Rough figures, taken from calculations and perturbed at random

## 2H-WS2, rhenium substitutional on tungsten neighboring a carbon substitutional on sulfur (Re_W–C_S)
approximate HSE06 hybrid DFT results
acceptor level (0/-1) above Ev: 0.8 eV

## A-type La2O3, hydrogen interstitial neighboring a hafnium substitutional on lanthanum (H_i–Hf_La)
approximate HSE06 hybrid DFT results
remark: a level of Hf_La–H_i(-1) may be missing
acceptor level (0/-1) above Ev: 5.24 eV

## monoclinic ZrO2 [P2_1/c, #14], niobium substitutional on zirconium neighboring a chlorine substitutional on oxygen (Nb_Zr–Cl_O)
approximate HSE06 hybrid DFT results
acceptor level (0/-1) above Ev: 5.13 eV

## 4H-SiC, nitrogen substitutional on carbon neighboring a fluorine substitutional on carbon (N_C–F_C)
approximate HSE06 hybrid DFT results
transition level (+2/0) above Ev: 2.69 eV

## rhombohedral AlLaO3, oxygen vacancy neighboring a hafnium substitutional on aluminum (V_O–Hf_Al)
approximate HSE06 hybrid DFT results
acceptor level (0/-1) above Ev: 5.5 eV

## monoclinic HfO2, native oxygen interstitial neighboring a niobium substitutional on hafnium (O_i–Nb_Hf)
approximate HSE06 hybrid DFT results
remark: the host may rearrange around Nb_Hf–O_i(-3)
triple acceptor level (-2/-3) above Ev: 5.09 eV

## h-BN [P63/mmc], Si on B's site next to a vacancy of N
approximate HSE06 hybrid DFT results
double donor level (+2/+1) above Ev: 1.14 eV

## bixbyite Y2O3, yttrium vacancy neighboring a nitrogen substitutional on oxygen (V_Y–N_O)
approximate HSE06 hybrid DFT results
remark: N_O–v_Y(-4) may not be converged
transition level (-3/-4) above Ev: 3.94 eV

## zinc-blende GaAs, gallium vacancy neighboring a boron substitutional on gallium (V_Ga–B_Ga)
approximate HSE06 hybrid DFT results
remark: B_Ga–v_Ga can rearrange into a lower defect
double acceptor level (-1/-2) above Ev: -0.2 eV

## wurtzite GaN, gallium vacancy neighboring a carbon substitutional on nitrogen (V_Ga–C_N)
approximate HSE06 hybrid DFT results
remark: C_N–v_Ga(0) can rearrange into a lower defect; C_N–v_Ga can rearrange into a lower defect
transition level (0/-3) above Ev: 1.9 eV

## wurtzite AlN [P63mc], Si on Al's site next to interstitial N
approximate HSE06 hybrid DFT results
donor level (+1/0) above Ev: 2.11 eV

## ordered Hf0.5Zr0.5O2 [Pc, #7], oxygen vacancy neighboring the hafnium vacancy (V_O–V_Hf), an ordered alloy
approximate HSE06 hybrid DFT results
remark: v_Hf–v_O(-4) may not be converged
transition level (-3/-4) above Ev: 5.74 eV